- NiV(AlO3)2 in P-1: ML-r²SCAN+U ν 0.28
- CrFeNiGe in Imm2: ML-r2SCAN meta-GGA ν 0.30
- MgNi4Ir in C2/m: ML-r2SCAN meta-GGA ν 0.30
- HfMoCuIn intermetallic in F-43m: ML-r2SCAN meta-GGA ν 0.31
- CuAu2O4 (copper gold oxide) in P2_1/c: ML-r²SCAN+U ν 0.33
- VFeRuPt intermetallic in Pmmm: ML-r2SCAN meta-GGA ν 0.29
- NbRhTe in P2: ML-r2SCAN meta-GGA ν 0.33
- Sr6Cd2Hg4Bi9 intermetallic in C2/m: ML-r²SCAN+rVV10 ν 0.30
- LaZnGe2 (lanthanum zinc germanide) in P4/mmm: ML-r2SCAN meta-GGA ν 0.29
- Sr2YGeS5 in Cmc2_1: ML-r2SCAN meta-GGA ν 0.26
- PrPdSi2 (praseodymium palladium silicide) in P2_1/m: ML-r2SCAN meta-GGA ν 0.28
- BaSi2B in P6_222: ML-r2SCAN meta-GGA ν 0.21
- La4CoPd3 in Pmm2: ML-r2SCAN meta-GGA ν 0.37
- Mg4N5 (magnesium nitride) in I4/m: ML-r2SCAN meta-GGA ν 0.26
- Rb2Se5 in Cmcm: ML-r²SCAN+rVV10 ν 0.28
- TlInP2O6 in P-1: ML-r²SCAN+rVV10 ν 0.27
- W4AlGeC2 in P-6m2: ML-r2SCAN meta-GGA ν 0.30
- Co3Ag3Bi4 intermetallic in I-43d: ML-r2SCAN meta-GGA ν 0.37
- LaNi4Sn8 intermetallic in I4/mmm: ML-r2SCAN meta-GGA ν 0.33
- Cu2PdSi2 (copper palladium silicide) in P4/mbm: ML-r2SCAN meta-GGA ν 0.36
- BaBiAu2Te2 (barium bismuth gold telluride) in P-3m1: ML-r2SCAN meta-GGA ν 0.36
- Tl4SiS4 in Cc: ML-r²SCAN+rVV10 ν 0.34
- hafnium monosulfide in Pm-3m: ML-r2SCAN meta-GGA ν 0.32
- K8H28Au3C14O23 in P-1: ML-r²SCAN+rVV10 ν 0.33